Machine-learning estimates, not calculations

When the 1NN complex of one Fe atom in place of a host Hf atom with Y on the Hf sublattice in monoclinic HfO2 is calculated with ML-HSE06, the neutral binding energy is 0.76 eV. We ran surrogate HSE06 on Ag at a site normally held by C directly beside O at an interstitial site in 3C-SiC and found that its binding energy for E_F pinned at the valence band's top is 0.77 eV. We ran ML-estimated HSE06 on the H_i defect and a single Na atom replacing In on neighbouring sites in bixbyite In2O3 and found that its neutral binding energy is 2.88 eV. When the Ta_Al-Ta_Al pair in sapphire (Al2O3) is calculated with ML-predicted HSE06, the fixed-charge binding energy for Ta_Al(-2) + Ta_Al(-2) → Ta_Al–Ta_Al(-4) is 1.37 eV. When Fe on Zn's site next to Si on In's site in InGaZnO4 (P2/m) (an ordered alloy) is calculated with surrogate HSE06, the energy lowering upon pairing, Fe_Zn(+1) + Si_In(+1) → Fe_Zn–Si_In(+2) is -0.21 eV. We ran ML-HSE06 on Mg in place of one Si atom next to a Be atom at an interstitial site in α-quartz SiO2 and found that its reaction energy gain for Mg_Si(-2) + Be_i(+2) → Mg_Si–Be_i(0) is 4.12 eV. When the nearest-neighbour pair of O at a site normally held by N and Ga at an interstitial site in wurtzite GaN (P63mc) is calculated with ML-estimated HSE06, the binding energy (positive if they attract) (O_N(+1) + Ga_i(+1) + e⁻ → O_N–Ga_i(+1)) is 0.4 eV. We ran estimated HSE06 on Ba on Zr's site next to interstitial Ni in monoclinic ZrO2 and found that its equilibrium binding energy at mid-gap is 0.88 eV. When a single B atom replacing Zr in the first coordination shell of substitutional Ti on the Hf site in Hf0.5Zr0.5O2 in hafnia's polar orthorhombic form, with Hf and Zr in alternate (001) planes is calculated with ML-estimated HSE06, the stabilization energy of the pair in B_Zr(-2) + Ti_Hf(-2) → B_Zr–Ti_Hf(-4) is -0.16 eV. We ran estimated HSE06 on Sn on Ge's site next to interstitial Fe in zinc-blende SiGe (F-43m) (an ordered alloy) and found that its E_B (neutral) is 0.07 eV. When the 1NN complex of the H interstitial with Na at an interstitial site in cubic BN is calculated with estimated HSE06, the binding energy when E_F lies at the valence band's top is -0.14 eV. We ran surrogate HSE06 hybrid DFT on interstitial vanadium (V, which isn't a vacancy) next to interstitial vanadium (V, which isn't a vacancy) in diamond-cubic Ge (Fd-3m) and found that its binding energy E$_{b}$ (p-type limit, E$_{F}$ = E$_{v}$, energy cost of separating the pair) is 0.15 eV. We ran ML-HSE06 on a nearest-neighbor pair of yttrium on the oxygen site and boron at an yttrium site in bixbyite Y2O3 and found that its association energy for B_Y(-2) + Y_O(-1) → B_Y–Y_O(-3) is 2.43 eV. When an antimony atom occupying a silicon site paired with zinc at a silicon site in silicon is calculated with estimated HSE06, the binding energy of the 0 complex is 0.87 eV. When a nearest-neighbor pair of S substituting for O and P replacing a Ge atom in quartz-type GeO2 is calculated with surrogate HSE06, the neutral complex dissociation energy is -0.08 eV. We ran surrogate HSE06 on substitutional As on the Sn sublattice next to a Ni atom occupying a Sn site in rutile SnO2 and found that its binding energy of the complex formed via As_Sn(+1) + Ni_Sn(-2) → As_Sn–Ni_Sn(-1) is 1.02 eV.